Estimated by a model fitted to DFT

{"compound": "InGaZnO4", "space_group": "P2/m", "system": "Y_Ga substitution paired with an O_i interstitial, an ordered alloy", "method": "ML-estimated HSE06", "remark": "shallow levels aren't counted", "distance of the +1/0 level below the conduction band [eV]": 2.18}
{"compound": "zinc-blende ZnTe", "system": "As_Zn-V_Zn complex", "method": "ML-predicted HSE06", "remark": "shallow levels aren't counted", "charge transition level (0/-1) below the conduction band minimum [eV]": 2.02}
{"compound": "wurtzite BeO", "system": "missing oxygen atom beside an Ag_Be substitution", "method": "ML-HSE06", "remark": "shallow levels aren't counted", "0/-1 transition level relative to the CBM (downward) [eV]": 4.77}
{"compound": "bixbyite In2O3", "space_group": "Ia-3", "system": "C on the O site next to La at an In site", "method": "ML-predicted HSE06", "remark": "shallow levels aren't counted", "+4/+2 transition level relative to the CBM (downward) [eV]": 0.39}
{"compound": "C", "space_group": "Fd-3m", "system": "Mg atom occupying a C site paired with an extra, interstitial Li atom", "method": "ML-estimated HSE06", "remark": "shallow levels aren't counted", "depth of the 0/-1 level below the CBM [eV]": 3.19}
{"compound": "wurtzite GaN", "system": "nearest-neighbor pair of Sn on the Ga site and Li in place of one Ga atom", "method": "ML-predicted HSE06", "remark": "shallow levels aren't counted", "transition level below conduction band (0/-1) [eV]": 2.41}
{"compound": "sinoite (Si2N2O)", "system": "Sn on Si's site next to Sr on Si's site", "method": "ML-predicted HSE06", "remark": "shallow levels aren't counted", "+2/+1 thermodynamic level below the CBM [eV]": 6.4}
{"compound": "2H-WSe2", "space_group": "P63/mmc", "system": "Fe at a W site paired with S at a Se site", "method": "ML-HSE06", "remark": "shallow levels aren't counted", "CBM-referenced depth of ε(0/-2) [eV]": 0.36}